Task: estimate the ML-HSE06 + spin-orbit coupling result for the Si0.96875Ge0.03125/Si0.46875Ge0.53125 heterojunction on Si(001) (remark: this method failed a lab check).
Answer: conduction-band offset (Si0.46875Ge0.53125 minus Si0.96875Ge0.03125) 0.18 eV

Task: estimate the ML-HSE06 + spin-orbit coupling result for the Zn0.75Mg0.25S0.125Se0.875/In0.125Ga0.875As heterojunction on Ge0.9Sn0.1(001) (remark: this method failed a lab check).
Answer: conduction-band offset (In0.125Ga0.875As minus Zn0.75Mg0.25S0.125Se0.875) -0.41 eV

Task: estimate the ML-HSE06 + spin-orbit coupling result for Si0.59375Ge0.40625/In0.0625Al0.9375As0.25P0.75 on GaAs(001) (remark: this method failed a lab check).
Answer: conduction-band offset (In0.0625Al0.9375As0.25P0.75 minus Si0.59375Ge0.40625) 0.05 eV

Q: What does ML-HSE06 + spin-orbit coupling give for In0.125Al0.875As0.0625P0.125Sb0.8125/GaSb on GaP0.0625Sb0.9375(001) (remark: this method failed a lab check)?
A: The conduction-band offset (GaSb minus In0.125Al0.875As0.0625P0.125Sb0.8125) is -0.28 eV.

Q: What does ML-HSE06 + spin-orbit coupling give for the AlAs0.5Sb0.5/AlAs heterojunction on GaAs(001) (remark: this method failed a lab check)?
A: The conduction-band offset (AlAs minus AlAs0.5Sb0.5) is 0.05 eV.

Task: estimate the ML-HSE06 + spin-orbit coupling result for the Al0.125Ga0.875As/Al0.8125Ga0.1875As0.625P0.375 heterojunction on GaAs(110) (remark: this method failed a lab check).
Answer: conduction-band offset (Al0.8125Ga0.1875As0.625P0.375 minus Al0.125Ga0.875As) 0.01 eV

Task: estimate the ML-HSE06 + spin-orbit coupling result for the In0.875Ga0.125As/GaAs0.6875P0.3125 heterojunction on In0.4375Ga0.5625P(001) (remark: this method failed a lab check).
Answer: conduction-band offset (GaAs0.6875P0.3125 minus In0.875Ga0.125As) 0.74 eV

Q: What does ML-HSE06 + spin-orbit coupling give for the In0.6875Ga0.3125As/In0.4375Ga0.5625As0.0625P0.4375Sb0.5 heterojunction on InP(001) (remark: this method failed a lab check)?
A: The conduction-band offset (In0.4375Ga0.5625As0.0625P0.4375Sb0.5 minus In0.6875Ga0.3125As) is 0.62 eV.